Estimates from a network trained on simulations for known or invented materials (not first-principles results).

| compound | theory | remark | result |
|---|---|---|---|
| Ga18La8Se44Te30 glass | ML-r2SCAN with HSE06's shift | a learned potential made the glass; this method failed a lab check | estimated optical gap E_opt from Tauc extrapolation 1.0 eV |
| β-Al0.5In0.5GaO3/β-Al1.5Ga0.5O3, strained to β-Al0.5Ga1.5O3 (010) | an ML model of a dielectric-dependent hybrid+SOC | this method failed a lab check | conduction band offset ΔEc (positive if lower in the first layer) 1.7 eV |